{"formula": "CoNiSe2", "sg": "P-4m2", "xc": "ML-r2SCAN+rVV10", "formation enthalpy [eV/atom]": -0.24}
{"formula": "Pa2Sn5Al", "sg": "P4/mmm", "xc": "ML-DFT-r2SCAN", "formation enthalpy [eV/atom]": -0.24}
{"formula": "CuHoV2O6", "sg": "Pc", "xc": "ML-DFT-HSE06", "formation enthalpy [eV/atom]": -2.57}
{"formula": "NbYBa2O6", "sg": "C2/m", "xc": "ML-r2SCANh", "formation enthalpy [eV/atom]": -3.43}